Calculated results with some random noise added

approximate hybrid DFT (HSE06) gives an In–C defect pair (In_Hf–C_O) in m-HfO2 a transition level above valence band (0/-3) of 3.35 eV.